Estimates for ideal, clean interfaces

Formula; Method; Remark; Work of separation [J/m²]
Pd (100) covered by IrO2 (101); surrogate r2SCAN+rVV10; -; 2.57
R-3c Ni3C(10-14) on P42/mnm Ti2N(111); surrogate r2SCAN+rVV10; -; 4.49
SrNbO3 (101) covered by CoGe (001); surrogate r2SCAN+rVV10; -; 2.87
K3As (0001) covered by ilmenite-type CaSnO3 (0001); surrogate r2SCAN+rVV10; -; 1.28
Ti6Ge5 (010) covered by V (110); surrogate r2SCAN+rVV10; -; 4.29
C2/m NbTe2(20-1) on P63/mcm Zr5Si3(10-11); surrogate r2SCAN+rVV10; -; 1.89
Ti4O5 (101) covered by Ti2C (110); surrogate r2SCAN+rVV10; -; 3.82
ScAlO3 (100) covered by TiNiSn (110); surrogate r2SCAN+rVV10; -; 1.55
FeRh (100) covered by NbGa3 (001); surrogate r2SCAN+rVV10; -; 3.59
Pnma SrNbO3(010) on Fm-3m Ir2P(110); surrogate r2SCAN+rVV10; -; 2.45
I-42d ZnCN2(110) on R-3m LiRhO2(0001); surrogate r2SCAN+rVV10; -; 0.63
ScSi (111) covered by TmIn3 (100); surrogate r2SCAN+rVV10; -; 1.88
BiSe2 (100) covered by CuInSe2 (101); surrogate r2SCAN+rVV10; -; 0.61
P-6m2 WC(10-10) on Pnma SrHfO3(001); surrogate r2SCAN+rVV10; this method failed a lab check: work of separation; 1.74
Pm-3m TbZn(111) on C2/c Nb2O5(100); surrogate r2SCAN+rVV10; this method failed a lab check: work of separation; 2.72
Pm-3n Nb3Sn(111) on R-3c Ti2O3(0001); surrogate r2SCAN+rVV10; -; 2.58
As (0001) covered by AuZn (110); surrogate r2SCAN+rVV10; -; 0.82
P63/mmc Mg(0001) on P21212 Pd7Se4(110); surrogate r2SCAN+rVV10; -; 2.53
HfIr3 (111) covered by Pt3Ge (101); surrogate r2SCAN+rVV10; -; 4.71
Nb21S8 (100) covered by CrSb (10-10); surrogate r2SCAN+rVV10; -; 2.26
CuS (0001) covered by PaIr3 (111); surrogate r2SCAN+rVV10; -; 2.43
In (110) covered by LaSe (100); surrogate r2SCAN+rVV10; -; 1.15
MgSiAs2 (100) covered by TiSe2 (0001); surrogate r2SCAN+rVV10; this method failed a lab check: work of separation; 0.45
MgBe2N2 (0001) covered by YI3 (0001); surrogate r2SCAN+rVV10; -; 0.19
BaO-ended cubic perovskite-type BaTiO3 (001)/Al3Sc (111) interface; surrogate r2SCAN+rVV10; this method failed a lab check: a work of adhesion's change between two substrates; 0.74
cubic C (110) covered by Mo3Ge (110); surrogate r2SCAN+rVV10; this method failed a lab check: work of separation; 4.99
In (110) covered by ThRh3 (100); surrogate r2SCAN+rVV10; -; 4.04
P-4m2 AlInP2(001) [zincblende (100)] on I4mm BaSrTi2O6(110) [perovskite (100)]; surrogate r2SCAN+rVV10; -; 1.2
AlO2H (100) covered by NaRhO2 (10-14); surrogate r2SCAN+rVV10; -; 0.78
AlSb (110) covered by Cu (111); surrogate r2SCAN+rVV10; this method failed a lab check: work of separation; 1.72
Pnma NiGe(101) on R-3m NaErS2(10-11); surrogate r2SCAN+rVV10; this method failed a lab check: work of separation; 1.02
Ba3TiS5 (001) covered by ThRh3 (100); surrogate r2SCAN+rVV10; this method failed a lab check: work of separation; 1.66